Properties predicted by machine learning for known or invented materials (not calculations)

| compound | space group | theory | V/N [Å3/atom] |
|---|---|---|---|
| Ni8GaSn8O3(AlO3)15 | R3 | ML-r2SCAN+U | 10.06 |